{"formula": "Nb2SnBi4Mo2O20", "sg": "P1", "case": "O vacancy", "xc": "ML-DD-RSH-CAM", "remark": "further charges may be stable", "transition level above valence band (+1/0) [eV]": 3.4}
{"formula": "MgCd3S4", "sg": "P-43m", "case": "Nd on Cd's site", "xc": "ML-hybrid DFT (HSE06)", "remark": "further charges may be stable; 4f levels left out", "transition level above valence band (+1/0) [eV]": 2.7}
{"formula": "Sr2GaAlSe5", "sg": "Cmc21, No. 36", "case": "lithium substituting for strontium", "xc": "ML-hybrid DFT (HSE06)", "remark": "further charges may be stable", "transition level above valence band (+1/0) [eV]": 0.2}
{"formula": "C11H21N3", "sg": "Cc", "case": "Tc on H's site", "xc": "ML-hybrid DFT (HSE06)", "remark": "further charges may be stable", "transition level above valence band (+1/0) [eV]": 1.8}
{"formula": "Cu2GaAlO4", "sg": "P-3m1, No. 164", "case": "silicon substituting for aluminum", "xc": "ML-hybrid DFT (HSE06)", "remark": "further charges may be stable", "transition level above valence band (+1/0) [eV]": 2.8}
{"formula": "CaCe2PuS8", "sg": "Immm", "case": "S vacancy", "xc": "ML-DD-RSH-CAM", "remark": "further charges may be stable", "transition level above valence band (+1/0) [eV]": 0.9}
{"formula": "MgSc2Se4", "sg": "Fd-3m, No. 227", "case": "bromine substituting for selenium", "xc": "ML-hybrid DFT (HSE06)", "remark": "further charges may be stable", "transition level above valence band (+1/0) [eV]": 2.0}
{"formula": "SrY2O4", "sg": "Cmcm, No. 63", "case": "carbon substituting for oxygen", "xc": "ML-r²SCAN with HSE06 band edges", "remark": "further charges may be stable", "transition level above valence band (+1/0) [eV]": 2.4}
{"formula": "Zn4Se3Te", "sg": "P-43m, No. 215", "case": "antisite tellurium on the zinc sublattice", "xc": "ML-hybrid DFT (HSE06)", "remark": "further charges may be stable", "transition level above valence band (+1/0) [eV]": 0.7}
{"formula": "Sr2AlRuO6", "sg": "Fm-3m", "case": "Eu on Al's site", "xc": "ML-hybrid DFT (HSE06)", "remark": "further charges may be stable", "transition level above valence band (+1/0) [eV]": 0.5}
{"formula": "YNaBaF6", "sg": "P42nm", "case": "Zr on Y's site", "xc": "ML-r²SCAN with HSE06 band edges", "remark": "further charges may be stable", "transition level above valence band (+1/0) [eV]": 7.3}
{"formula": "NbSbO4", "sg": "Pna21", "case": "interstitial H", "xc": "ML-DD-RSH-CAM", "remark": "further charges may be stable", "transition level above valence band (+1/0) [eV]": 3.4}
{"formula": "Ca3AlN3", "sg": "P21/c", "case": "C on N's site", "xc": "ML-r²SCAN with HSE06 band edges", "remark": "further charges may be stable", "transition level above valence band (+1/0) [eV]": 0.8}
{"formula": "Zr2SeS3", "sg": "C2/m", "case": "P on Se's site", "xc": "ML-hybrid DFT (HSE06)", "remark": "further charges may be stable", "transition level above valence band (+1/0) [eV]": 0.3}
{"formula": "CsGaS2", "sg": "C2/c, No. 15", "case": "antisite cesium on the sulfur sublattice", "xc": "ML-hybrid DFT (HSE06)", "remark": "further charges may be stable", "transition level above valence band (+1/0) [eV]": 2.8}
{"formula": "AgHg2AlS4", "sg": "I-42m, No. 121", "case": "phosphorus substituting for sulfur", "xc": "ML-r²SCAN with HSE06 band edges", "remark": "further charges may be stable", "transition level above valence band (+1/0) [eV]": 0.5}